Crystal, Space group, Case, Theory, Remark, Result
orthorhombic SrTl2Te4(100) surface, "Pnma, orthorhombic", -, ML-r²SCAN, -, surface formation energy 0.22 J/m²
rhombohedral lithium metaarsenate, "R-3, rhombohedral", "neutral V_O defect, in the oxygen-rich limit", ML-r²SCAN, -, E_f 3.75 eV
monoclinic sodium metathioantimonite(010) surface, "P21/c, monoclinic", -, ML-r²SCAN, -, surface formation energy 0.22 J/m²
orthorhombic AcCrO3(100) surface, "Pnma, orthorhombic", from the bulk band edges, ML-r2SCAN+U, -, ionization potential (IP) 5.28 eV
ZrW2 on CdS(000-1), -, -, ML-r²SCAN, -, specific interfacial energy -0.39 J/m²
P-3m1 MgI2(0001) on P-3m1 SrZn2P2(0001), -, -, ML-r2SCAN+rVV10 with HSE06 band edges, -, Ev(film) - Ev(substrate) -2.41 eV
cubic LiI(100)/orthorhombic Ca2Al2O5(010) stack, -, -, ML-r2SCAN+rVV10, this method failed a lab check, work of interfacial separation 0.92 J/m²
NiAu2Ag, P4/mmm, -, ML-r²SCAN, -, plasma frequency 5.59 eV
BaCu4P2, R-3m, -, ML-r²SCAN, -, enthalpy of formation -0.46 eV per atom
Mo3Pt2H12, Cmmm, -, ML-r²SCAN, -, shear modulus 40.5 GPa
cubic PtNi2, "Fd-3m, cubic", -, "ML-r2SCAN, quasi-harmonic to first order", -, average linear CTE at room temperature (r2SCAN) 11.0 10⁻⁶/K
NiBi2/GaAs(100) metal-semiconductor junction, -, -, ML-r2SCAN with HSE06 band edges, this method failed a lab check, n-type Schottky barrier 0.71 eV
Sr3Y3N5, Cm, -, ML-PBEsol, -, shear modulus 40.7 GPa
monoclinic MnMgV4O12, "P21/m, monoclinic", -, ML-r2SCAN+U, -, mh* 10.6 m_e
orthorhombic CuPdO3, "Imm2, orthorhombic", -, ML-r2SCAN+U, -, enthalpy of formation -0.59 eV per atom
trigonal Zr2Mg4ZnAl, "P-3m1, trigonal", -, ML-r²SCAN, -, bulk modulus 69 GPa
amorphous Si53Ta47 oxynitride with 32% N, -, -, an ML model of a learned potential, -, volumetric mass density 5.07 g/cc
body-centered cubic wolfram, -, Si in dilute solid solution, ML-r²SCAN, -, enthalpy of solution from the pure element 0.53 eV
21R hexagonal perovskite Ba7Ca2Mn5O20, -, -, ML-r²SCAN, -, electron effective mass 12.8 m_e
monoclinic ordered AgLuTe1.5Se0.5, "C2, monoclinic", -, ML-r2SCAN+rVV10, without LO-TO splitting, highest phonon wavenumber at q = 0 (without LO–TO splitting) 177 1/cm
K2Pd3Bi4, Fddd, -, ML-HSE06, -, estimated band-gap energy 0.00 eV
tetragonal CaMg2BSi, "I4mm, tetragonal", -, ML-r²SCAN, -, bulk modulus 61 GPa
Cs2RbAsO4, Imm2, -, ML-r²SCAN, -, electron effective mass 0.44 m_e
tetragonal Sr2NiAgN, "P4/mmm, tetragonal", -, ML-r²SCAN, -, enthalpy of formation -0.46 eV per atom